ML estimates for possibly hypothetical materials (not calculations):

Within ML-r²SCAN, Mg3CdS4 in Pmmm, no. 47 (evaluated at temperature T = 300 K) is found to have a lattice part of the thermal conductivity along c of 3.9 W/mK.
Within ML-r²SCAN, C5H9NO6S in P-1 is found to have a largest ωLO among the polar modes of 3533 cm^-1.
Within ML-r²SCAN, Hf2RuPd in P4/mmm, no. 123 is found to have a θ_Debye of 266 K.
Within ML-r²SCAN, YAu2Zn4 in P42/mnm, no. 136 is found to have a reflectance dip wavelength of 490 nm.
the junction between InP0.875As0.125 and AlSb0.5625As0.4375 grown on In0.625Ga0.375As(001) was studied in ML-HSE06 + SOC, where its estimated bandgap of the second layer equals 1.51 eV.
Mg3CoPt2 in Cmmm, no. 65 was studied in ML-r²SCAN, where its volume-normalized absorption cross section of a small nanosphere in water (700–1350 nm) equals 4.03 μm²/μm³.
Rb5Dy4Ge4O16F in I-4, no. 82 was studied in ML-r²SCAN, where its vibrational free energy at 1000 K equals -274 meV per atom.
Within ML-r²SCAN + SOC, C8H6O5Mg in Pca21 is found to have a valence-band spin splitting of 0.01 meV.
RbPuSeS in R3m, no. 160 was studied in ML-HSE06, where its estimated minimum direct band gap equals 2.36 eV.
SrAg2GeSe4 in I222, no. 23 was studied in ML-r²SCAN, where its Poisson ratio (ν) equals 0.330.
NaTlAgCl3 in P21/m, no. 11 was studied in ML-r²SCAN+rVV10, where its atomisation energy per atom equals 3.06 eV atom⁻¹.
Ni32Mo16OsPt6Rh4 in P3m1, no. 156 was studied in ML-OFR2, where its largest atom-resolved magnetic moment equals 0.40 μB.
the junction between AlSb0.375As0.625 and GaP0.375As0.625 grown on InP(001) was studied in ML-HSE06 + SOC, where its estimated bandgap of the second layer equals 0.83 eV.
Within ML-r²SCAN, La5Ga2Se4N2 in P-1 is found to have a Young's modulus (Y) of 89 GPa.
Within ML-r²SCAN+U shifted to the HSE06 gap, NiBiTeF7 in Pm is found to have a direct optical absorption coefficient α at λ = 589 nm of 0.0 per μm.
IrBe in P-6m2, no. 187 was studied in ML-r²SCAN, where its localized surface plasmon resonance quality factor −ε1/ε2 at 633 nm equals 0.62.
amorphous Sn9S60Ge31 was studied in ML-r²SCAN+rVV10 (remark: a learned potential made the glass), where its average coordination number equals 2.7.
Within ML-r²SCAN, HgSO4 in P1 is found to have an estimated bandgap volume deformation potential αV of -1.45 eV.
Within ML-r²SCAN, Sc2Si2As6PbSe14 in P21/m is found to have an electronic band gap at the r2SCAN level without SOC of 1.02 eV.
Within ML-r²SCAN, against HSE06's band edges, N_O in Zr2O2SeS in P21, no. 4 is found to have a deepest defect transition level, from the nearer of the VBM and CBM of 0.53 eV.
MnTi3Sb2(PNi4)6 in P1, no. 1 was studied in ML-r²SCAN+U, where its estimated band gap with SOC equals 0.01 eV.
CdZnO2 in Pmn21, no. 31 was studied in ML-r²SCAN, where its stiffness matrix element C12 equals 105 GPa.
Within ML-r²SCAN, Nb3TiAs in Cmcm is found to have an imaginary dielectric function ε2 (interband only) at 3 eV of 19.0.
Within ML-r²SCAN, Si9NiAg8Pd3 in P1, no. 1 is found to have a ρλ of 21.1 ×10⁻¹⁶ Ω m².